In place of calculations or measurements, all entries below give a machine-learned model's estimate of what the named method would yield. Some random noise has been added.

In this work, the pair stabilization energy (energy saved by combining two neutral defects into a neutral complex) for the Pd-on-Al substitution directly beside a single Sb atom replacing O in Al2O3 (C2/m) at the ML-estimated HSE06 level is about 1.58 eV.
The table lists the ML-estimated HSE06 binding energy (drop in energy from two distant neutral defects to one neutral pair) for monoclinic HfO2 containing the P-on-Hf substitution and the Si-on-O substitution as nearest neighbours as 5.24 eV.
Evaluating the binding energy (cost of moving the two defects far apart, all species neutral) for the In_Be substitutional defect next to one Zn atom in place of a host Be atom in wurtzite BeO with ML-estimated HSE06 gives 1.2 eV.
Our ML-estimated HSE06 estimate of the pair binding strength (energy by which the neutral pair lies below its separate neutral constituents) for a substitutional Pt atom immediately neighbouring Sc at an interstitial site in C is 4.5 eV.
Note on BN (P63/mmc) with the Ti_i defect sitting right next to the H_i defect: neutral binding energy (referenced to the two isolated neutral defects, positive if pairing is favoured) with ML-estimated HSE06 is 2.9 eV.
Going by ML-estimated HSE06, the pair binding energy (energy of the isolated neutral defects minus that of the neutral pair) for Pt at an interstitial site adjacent to an interstitial C atom in wurtzite ZnO should be 2.9 eV.
